Predictions of a model fitted to DFT for real and hypothetical materials (not simulated directly).

[ML-r2SCAN] Ag3Zr2Br14 in P-1: ratio of bulk modulus to shear modulus = 2.1
[ML-r2SCAN] FePdPt6 in P4/mmm: ratio of bulk modulus to shear modulus = 3.0
[ML-r²SCAN+U] NaO3Y in P6_3cm, no. 185: C33 = 172 GPa
[ML-r2SCAN] BCrPd in P4/nmm, no. 129: optical dielectric constant (real part, 633 nm) = -2
[ML-r²SCAN+rVV10] Ba(110) on top of WSi2(001) (molybdenum disilicide type) (remark: this method failed a lab check): W_ad (capped at 2γ_metal) = 0.8 J m⁻²
[ML-HSE06] N4Sn3 in P6_3/m, no. 176, interstitial nitrogen (N(i)) (remark: further charges may be stable): E_c − ε(−/0) = 0.0 eV
[ML-r²SCAN+U] CoMg2Mn2Na5O10 in P1, no. 1: magnetic polarization J = 0.05 T
[ML-r2SCAN] O4TiZn2 in Fd-3m, no. 227, calculated at 300 K: volumetric heat capacity at constant volume = 3.0 MJ/(m³ K)